ML estimates for known or invented materials (not first-principles results).

ML-HSE06 + SOC run on In0.3125Al0.6875P/In0.8125Al0.1875As on AlAs0.0625P0.9375(110) (remark: this method failed a lab check) finished: valence band offset (In0.3125Al0.6875P relative to In0.8125Al0.1875As) = -1.1 eV
ML-DD-RSH-CAM run on Ca3SbN (Pm-3m), Sb vacancy (remark: further charges may be stable) finished: transition level ε(+/0) measured from the VBM = 1.3 eV
ML-r2SCAN+rVV10 run on amorphous C88H12 (at.%, mass density 2.588 g cm⁻³) (remark: a learned potential made the glass) finished: formation energy E_f = 0.5 eV/atom
ML-r2SCAN+rVV10 run on Pb (110)/single-layer GeS contact finished: rigid work of separation = 0.5 J m⁻²
ML-r2SCAN meta-GGA run on (131) BaLaGe3 surface (Cmcm, no. 63) finished: work function Φ = 3.2 eV
ML-r2SCAN meta-GGA run on amorphous 25In2O3·32.5ZnO·28.7ZrO2·13.7SnO2 (remark: a learned potential made the glass) finished: εs = 17
ML-r2SCAN+rVV10 with HSE06 band edges run on SrCl2 (111)/orthorhombic BaTiO3 (010) heterostructure, coincidence cell 2 finished: valence band offset (SrCl2 relative to BaTiO3) = -0.5 eV
ML-HSE06 on a learned potential's paths run on CdTe (F-43m, no. 216), vacancy-mediated Cd self-diffusion, ion charge: 2, path: the easiest finished: migration barrier = 1.0 eV
ML-r2SCAN+rVV10 run on Pt3GaMn4Te (I-4m2, no. 119) finished: formation energy per atom = -0.5 eV/atom
ML-HSE06 hybrid DFT run on La2PoO5 (Pmn2_1, no. 31) finished: predicted energy gap = 3.3 eV
ML-r2SCAN meta-GGA run on Nd2Re3Cu6 (C2/c) finished: unscreened plasma frequency = 2.6 eV
ML-r2SCAN meta-GGA run on NaSr2BiF10 (C2/c, no. 15) finished: valence-band hole effective mass = 13 m0
ML-RPBE run on (0001) La4MgAl2 surface (R-3m, no. 166) finished: E_ads of CO (RPBE) = -1.6 eV
ML-r2SCAN meta-GGA run on Sr3ThTeAs5 (R3m) finished: formation energy per atom = -1.3 eV/atom
ML-r2SCAN+rVV10 run on amorphous 34.1Al2O3·34.8MgO·17.4In2O3·13.6SnO2 (remark: a learned potential made the glass) finished: density ρ = 4.5 g/cm³
ML-r2SCAN meta-GGA run on Nb3Ir on ZnTe(001) finished: interface energy per unit area = 1.2 J m⁻²
ML-r2SCAN+rVV10 run on Ta3NiMoSe10 (R3m, no. 160) finished: modulus of rigidity (G) = 25 GPa
ML-r2SCAN with HSE06 band edges run on Pd3Sn on c-BN(110) (remark: this method failed a lab check) finished: Schottky barrier to the conduction band = 2.5 eV
ML-r2SCAN meta-GGA run on MgSiO3 (Pca2_1, no. 29) finished: predicted energy gap = 5.4 eV
ML-r2SCAN with HSE06 band edges run on Ba2MgSi2O7 (P-42_1m, no. 113), Li_{Mg} defect (remark: further charges may be stable) finished: transition level ε(0/−) measured from the VBM = 1.8 eV
ML-r2SCAN+rVV10 with HSE06 band edges run on R-3 ZnPdF6(01-12) on Pnna BiNbO4(010) finished: valence band offset (ZnPdF6 relative to BiNbO4) = -2.8 eV
ML-HSE06 + SOC run on In0.0625Al0.1875Ga0.75As/Ga0.4375Al0.5625Sb0.625P0.375 heterostructure on a (110) AlAs substrate (remark: this method failed a lab check) finished: conduction band offset (Ga0.4375Al0.5625Sb0.625P0.375 relative to In0.0625Al0.1875Ga0.75As) = -0.1 eV
ML-HSE06 hybrid DFT run on ScBe6Cr4N9 (P3m1, no. 156) finished: predicted energy gap = 1.9 eV
ML-HSE06 + SOC run on GaSb/InP1−xSbx (x = 0.1875) heterostructure on a (110) AlSb substrate (remark: this method failed a lab check) finished: conduction band offset (InP0.8125Sb0.1875 relative to GaSb) = -0.6 eV
ML-r2SCAN+U run on Ti7CoGe8BiO29 (P1, no. 1) finished: formation energy per atom = -2.4 eV/atom
ML-r2SCAN with hybrid band edges run on single-layer WS2–a-Si0.7Ta0.3O2.15 interface (remark: a learned potential made the glass; this method failed a lab check) finished: conduction band offset (Si0.7Ta0.3O2.15 relative to WS2) = 1.4 eV
ML-r2SCAN with HSE06 band edges run on BaSrLu4S8 (Pnma, no. 62), Lu_{S} defect (remark: further charges may be stable) finished: transition level ε(0/−) measured from the VBM = 2.6 eV
ML-r2SCAN with HSE06 band edges run on film of YPd3 on diamond (001) (remark: this method failed a lab check) finished: Schottky barrier to the conduction band = 4.4 eV
ML-r2SCAN meta-GGA run on amorphous Zn0.64Si0.23B0.13O0.556N0.493 (remark: a learned potential made the glass) finished: εs = 11
ML-r2SCAN meta-GGA run on CaSeO3 (P2/c, no. 13) (remark: without LO-TO splitting) finished: highest Γ-point phonon frequency = 837 cm-1
ML-r2SCAN+D3 run on amorphous Ga26Ge31Si14Se29 (remark: a learned potential made the glass) finished: predicted energy gap excluding band tails = 1.6 eV
ML-r2SCAN+U on a learned potential's paths run on Cs21Rb7Mn4O18 (C2/c, no. 15), vacancy-mediated Rb self-diffusion, ion charge: 1, path: the easiest finished: migration barrier = 0.8 eV